Properties predicted by machine learning for possibly hypothetical materials (not simulated directly).

[ML-r²SCAN+rVV10] Ba5Ta2Cu10Si3Se20 (space group P4/nmm, #129): hole density of states mass = 2.32 m_e
[ML-r²SCAN+rVV10] Cs3LaAc2S6 (space group Cmce, #64): hole density of states mass = 3.44 m_e
[ML-r²SCAN] Cs4Li2Al2B2S9 (space group Pmn2_1, #31): hole density of states mass = 5.0 m_e
[ML-r²SCAN+rVV10] La2OCl3 (space group C2/m, #12): hole density of states mass = 12.9 m_e
[ML-r²SCAN+rVV10] C14H13BrF4P2O (space group P-1, #2): hole density of states mass = 9.1 m_e
[ML-r²SCAN+rVV10] KLaCdCl6 (space group P-31c, #163): hole density of states mass = 20.0 m_e
[ML-r²SCAN+rVV10] Bi3H16C16ClO2 (space group Cc): hole density of states mass = 5.9 m_e
[ML-r²SCAN] Ga9SiAsSe3O15 (space group P31m, #157): hole density of states mass = 9.8 m_e
[ML-r²SCAN+U] K2InBaF6 (space group Fm-3m, #225): hole density of states mass = 7.5 m_e
[ML-r²SCAN+rVV10] Sr2MgSe3 (space group Pnma, #62): hole density of states mass = 1.47 m_e
[ML-r²SCAN] NaRaH3 (space group Pm-3m, #221): hole density of states mass = 1.20 m_e
[ML-r²SCAN+U] Cd2CrMn2O8 (space group C2/c): hole density of states mass = 4.0 m_e
[ML-r²SCAN] Cs2LiF3 (space group C2/m): hole density of states mass = 13.7 m_e
[ML-r²SCAN] Sr3Nb6F20 (space group P-3m1): hole density of states mass = 9.9 m_e
[ML-r²SCAN+rVV10] Ag4ZrSe4 (space group I-42m, #121): hole density of states mass = 3.59 m_e
[ML-r²SCAN+rVV10] Li3ScSnPbSe6 (space group Pnma, #62): hole density of states mass = 1.03 m_e
[ML-r²SCAN+rVV10] C8H10N14O4 (space group P-1, #2): hole density of states mass = 8.0 m_e
[ML-r²SCAN+rVV10] MoSbO5 (space group C2/c, #15): hole density of states mass = 6.9 m_e
[ML-r²SCAN] SrYb(BP2)Cl2 (space group Cm): hole density of states mass = 4.1 m_e
[ML-r²SCAN] Ag2Cr2O7 (space group C2/m, #12): hole density of states mass = 3.41 m_e
[ML-r²SCAN+U] PbCrF5 (space group I4/m, #87): hole density of states mass = 10.4 m_e
[ML-r²SCAN] BeInAsO4 (space group Pna2_1, #33): hole density of states mass = 5.7 m_e
[ML-r²SCAN+rVV10] CsLi2La6Ag9Te15 (space group P-6m2, #187): hole density of states mass = 0.96 m_e
[ML-r²SCAN] LuPbW2O8 (space group P-1): hole density of states mass = 6.7 m_e
[ML-r²SCAN] BeGa2O2Te2 (space group P1, #1): hole density of states mass = 1.18 m_e
[ML-r²SCAN+rVV10] SnCaTe2 (space group P4_2/mmc, #131): hole density of states mass = 0.223 m_e
[ML-r²SCAN] Ac3AlTe6 (space group Cmc2_1, #36): hole density of states mass = 1.31 m_e
[ML-r²SCAN+U+rVV10] Rb3VFe7Br27 (space group Cmc2_1, #36): hole density of states mass = 6.6 m_e
[ML-r²SCAN+rVV10] B17H16O (space group P2_1, #4): hole density of states mass = 12.7 m_e
[ML-r²SCAN+rVV10] Ba3Ag3Sb2P5Se6S12 (space group P-1, #2): hole density of states mass = 3.04 m_e
[ML-r²SCAN] Na2Ca2UTa2O11 (space group P1): hole density of states mass = 5.9 m_e
[ML-r²SCAN] SrGa2O4 (space group P6_322, #182): hole density of states mass = 8.4 m_e